Estimated by a model fitted to DFT

{"compound": "rutile TiO2", "space_group": "P42/mnm", "system": "complex of In in place of one Ti atom and a H_i interstitial", "method": "surrogate HSE06", "pair binding energy for a Fermi level at the host's own trapped hole's level [eV]": -0.02}
{"compound": "rutile GeO2", "system": "aluminum atom occupying a germanium site paired with substitutional iron on the germanium sublattice", "method": "ML-predicted HSE06", "binding energy for Al_Ge(-1) + Fe_Ge(0) → Al_Ge–Fe_Ge(-1) [eV]": 0.16}
{"compound": "corundum (Al2O3)", "system": "I atom occupying an O site paired with a W atom occupying an Al site", "method": "ML-estimated HSE06", "binding energy (attraction positive) for I_O(+1) + W_Al(0) → I_O–W_Al(+1) [eV]": 0.74}
{"compound": "Y2O3", "space_group": "Ia-3", "system": "Pd interstitial carrying total charge +4, bixbyite", "method": "estimated r2SCAN", "rate-limiting migration barrier [eV]": 1.95}
{"compound": "monoclinic HfO2", "space_group": "P21/c", "system": "I on O's site next to interstitial Cu", "method": "ML-predicted HSE06", "binding energy (positive if they attract) (I_O(+3) + Cu_i(+2) → I_O–Cu_i(+5)) [eV]": -0.95}
{"compound": "β-Si3N4", "space_group": "P63/m", "system": "vacancy of N next to interstitial Be", "method": "ML-HSE06", "remark": "shallow levels aren't counted", "+3/+1 transition level relative to the CBM (downward) [eV]": 5.06}
{"compound": "InGaZnO4", "space_group": "P2/m", "system": "nearest-neighbour configuration of Sb substituting for Ga and the Na_Zn substitutional defect, an ordered alloy", "method": "ML-HSE06", "pair binding energy for a Fermi level at mid-gap [eV]": 0.76}
{"compound": "CoSi2", "space_group": "Fm-3m", "system": "He migration by the interstitial mechanism, fluorite-type", "method": "surrogate r2SCAN", "hopping barrier for long-range diffusion [eV]": 0.28}
{"compound": "diamond cubic Si", "system": "nearest-neighbor pair of a Mn_i interstitial and fluorine on the silicon site", "method": "surrogate HSE06", "binding energy (positive if they attract) (F_Si(-1) + Mn_i(+1) → F_Si–Mn_i(0)) [eV]": 2.44}
{"compound": "wurtzite AlN", "space_group": "P63mc", "system": "one Zn atom in place of a host Al atom as a nearest neighbour of a single Mn atom replacing Al", "method": "ML-HSE06", "binding energy (attraction positive) for Mn_Al(+1) + Zn_Al(0) → Mn_Al–Zn_Al(+1) [eV]": 0.92}
{"compound": "bulk hexagonal BN", "system": "Si atom occupying a B site next to a Zr_B substitution", "method": "ML-estimated HSE06", "remark": "shallow levels aren't counted", "transition level above valence band (+2/+1) [eV]": 2.32}
{"compound": "4H-SiC", "system": "Al_Si-Ta_Si complex", "method": "ML-estimated HSE06", "remark": "shallow levels aren't counted", "0/-1 level relative to the VBM [eV]": 2.75}
{"compound": "HfZrO4", "space_group": "Pc", "system": "Sc substituting for Hf paired with the Be-on-Hf substitution at nearest-neighbour distance, an ordered alloy", "method": "ML-estimated HSE06", "remark": "shallow levels aren't counted", "ε(0/-1) referenced to the valence band edge [eV]": 1.03}
{"compound": "B4 ZnO", "system": "C_i defect adjacent to the Si-on-O substitution", "method": "estimated HSE06", "energy released by the reaction Si_O(0) + C_i(+2) → Si_O–C_i(+2) [eV]": 1.9}
{"compound": "baddeleyite (ZrO2)", "system": "Mg replacing a Zr atom paired with interstitial K", "method": "estimated HSE06", "remark": "shallow levels aren't counted", "position of the +1/-1 level above the VBM [eV]": 1.13}
{"compound": "α-quartz SiO2", "space_group": "P3221", "system": "Hf on Si's site next to interstitial C", "method": "surrogate HSE06", "binding energy (positive if they attract) (Fermi level at the valence band's top) [eV]": 0.63}
{"compound": "orthorhombic Si2N2O", "system": "substitutional Ba on the Si sublattice paired with a Fe_i interstitial", "method": "surrogate HSE06", "energy released by the reaction Ba_Si(-2) + Fe_i(0) → Ba_Si–Fe_i(-2) [eV]": 0.61}
{"compound": "diamond", "system": "nearest-neighbor pair of P in place of one C atom and a Bi_C substitution", "method": "ML-HSE06", "remark": "shallow levels aren't counted", "ε(+2/+1) − E_V [eV]": 1.92}
{"compound": "wurtzite GaN", "system": "nearest-neighbor pair of an extra, interstitial C atom and B at a Ga site", "method": "ML-predicted HSE06", "remark": "shallow levels aren't counted", "energy of the 0/-1 transition above the valence band top [eV]": 3.11}
{"compound": "zinc-blende GaAs", "space_group": "F-43m", "system": "nearest-neighbor pair of a Ni atom at an interstitial site and F on the As site", "method": "estimated HSE06", "stabilization energy of the pair in F_As(+2) + Ni_i(0) → F_As–Ni_i(+2) [eV]": 0.49}
{"compound": "β-Ga2O3", "space_group": "C2/m", "system": "Cd on Ga's site next to interstitial Na", "method": "ML-HSE06", "energy lowering upon pairing, Cd_Ga(+1) + Na_i(+1) → Cd_Ga–Na_i(+2) [eV]": -0.05}
{"compound": "hafnon, HfSiO4", "system": "Be_Si substitution paired with a missing Hf atom", "method": "ML-estimated HSE06", "remark": "shallow levels aren't counted", "-1/-2 thermodynamic level below the CBM [eV]": 5.36}
{"compound": "α-Ge", "system": "Au on the Ge site next to Bi on the Ge site", "method": "ML-HSE06", "binding energy (positive if they attract) (Au_Ge(-2) + Bi_Ge(+1) → Au_Ge–Bi_Ge(-1)) [eV]": 0.83}
{"compound": "bixbyite In2O3", "space_group": "Ia-3", "system": "Hf_In-Co_i complex", "method": "ML-predicted HSE06", "remark": "shallow levels aren't counted", "CBM-referenced depth of ε(+3/+2) [eV]": 1.05}
{"compound": "zinc-blende GaSb", "space_group": "F-43m", "system": "first-neighbour pair formed by Ga on the Sb sublattice and an interstitial Ni atom", "method": "ML-HSE06", "remark": "shallow levels aren't counted", "thermodynamic charge transition level (0/-1) from the valence band [eV]": 0.17}
{"compound": "rock-salt MgO", "system": "nearest-neighbor pair of In substituting for Mg and C substituting for O", "method": "ML-estimated HSE06", "remark": "shallow levels aren't counted", "ε(+7/+5) referenced to the valence band edge [eV]": 0.32}